ML-r²SCAN gives Ag4SeF2 (P2/m) a volume-normalized absorption cross section of a small nanosphere in water (400–700 nm) of 11 μm²/μm³.
ML-r²SCAN gives Zr₆MoLi (R3̄) a R at λ = 650 nm of 60 %.
ML-r²SCAN predicts that Ta2O5 (Pmmn) has a mean LO phonon frequency ωLO of 80 meV.
ML-r²SCAN gives Pt5Zn4Ga (P4/mmm) a ρλ along the most favorable axis of 10 ×10⁻¹⁶ Ω m².